Sr2Nd2O5 (Cmcm), (130) surface by ML-r2SCAN (remark: 4f levels left out) -> ionization potential 3.85 eV
Nb3Au on ZnO(10-10) by ML-r2SCAN with HSE06 band edges (remark: this method failed a lab check) -> electron barrier -0.14 eV
Au4Hg8Ir8O29Sc8 (I4/m, No. 87), neutral O monovacancy (V_O), O-rich chemical potentials by ML-r2SCAN -> formation energy 2.89 eV
Au2O4Zn (I41/a, No. 88) by ML-r2SCANh -> electronic permittivity 6.73
CaMoN2 (P63/mmc, No. 194) by ML-PBEsol -> bulk modulus 238 GPa
amorphous Si17Se57S14Bi12 by ML-r2SCAN+rVV10 (remark: a learned potential made the glass) -> formation energy -0.30 eV/atom
BrCTh (C2/m, No. 12) by ML-r2SCAN+D4 -> shear modulus 17.6 GPa
amorphous Ge21As10Se69 by an ML model of a learned potential -> density 3.96 g/cm³
P2Pt2O9 (Cc) by ML-r2SCAN -> mean linear thermal expansion at 300 K 4.9 ppm/K
Co4Ni3B3 (P63mc) by ML-r2SCAN -> plasma frequency 2.66 eV
ordered FeSb0.25As0.75 (P21/c, No. 14) by ML-HSE06+D3 -> predicted band gap 0.00 eV
IIn2KS3 (Cm, No. 8) by ML-HSE06 -> predicted band gap 2.74 eV
AlCa2Ru2 (Immm, No. 71), neutral Al monovacancy (V_Al), Al-rich chemical potentials by ML-r2SCAN -> formation energy 2.86 eV
CdO12Sb4Sr (I422, No. 97) by ML-r2SCANh -> electronic permittivity 3.59
Gd4Ru7Ge6 (Im-3m), Ge and Ru on each other's sites, charge: 0 by ML-r2SCAN -> energy to exchange two nearby atoms 1.44 eV
In2Te5 (Cmc21, No. 36), at T = 300 K by ML-r2SCAN+rVV10 -> isotopically pure lattice thermal conductivity 1.64 W/(m K)